Machine-learning estimates, not calculations

α-quartz silica in P3221, interstitial N paired with As replacing Si
functional: surrogate HSE06
association energy for (As(Si)-N(i)) (q = +3) from As(Si) (q = +1) + N(i) (q = +2) (energy cost of separating the pair): -2.21 eV

m-hafnium oxide, Mg replacing Hf paired with Lu replacing Hf
functional: ML-predicted HSE06
remark: shallow levels aren't counted
acceptor ionization energy (0/−): 0.94 eV